Surrogate-model predictions

ML-r²SCAN+rVV10 predicts that a film of hexagonal Cd(0001) on rhombohedral Al2O3(0001) (remark: this method failed a lab check: work of separation) has an interface separation energy of 0.76 J/m².
ML-r²SCAN+rVV10 gives a film of hexagonal Ti2AlC(0001) on cubic YMg(100) an interface separation energy of 2.69 J/m².
ML-r²SCAN+rVV10 predicts that a film of tetragonal Hf3Te2(001) on HfO2(100) [Pca2_1] (remark: this method failed a lab check: work of separation) has an interface separation energy of 0.54 J/m².
ML-r²SCAN+rVV10 gives a film of orthorhombic InGaN2(010) [wurtzite (10-10)] on orthorhombic Sr2Sn(100) an interface separation energy of 1.84 J/m².
ML-r²SCAN+rVV10 predicts that Fd-3m Ti2C(111) on C2/m Ga4GeO8(20-1) (remark: this method failed a lab check: work of separation) has an interface separation energy of 4.17 J/m².
ML-r²SCAN+rVV10 gives a film of rhombohedral Y2C(0001) on hexagonal FeSn(0001) an interface separation energy of 2.86 J/m².
ML-r²SCAN+rVV10 gives Pm-3m Ti3InN(110) on F-43m InAs(110) (remark: this method failed a lab check: work of separation) an interface separation energy of 2.6 J/m².
ML-r²SCAN+rVV10 predicts that a film of tetragonal Ti2N(110) on orthorhombic SrSi6N8(110) (remark: this method failed a lab check: work of separation) has an interface separation energy of 4.42 J/m².
ML-r²SCAN+rVV10 predicts that a film of W(110) [Im-3m] on cubic Ac(111) has an interface separation energy of 2.97 J/m².
ML-r²SCAN+rVV10 predicts that a film of cubic IrAs3(100) on rhombohedral CuRhO2(01-12) has an interface separation energy of 1.79 J/m².
ML-r²SCAN+rVV10 gives a film of cubic HfIr3(100) on cubic PtSn2(111) an interface separation energy of 2.97 J/m².
ML-r²SCAN+rVV10 predicts that a film of cubic MgAl2O4(100) on tetragonal ZnIn2Se4(001) has an interface separation energy of 1.07 J/m².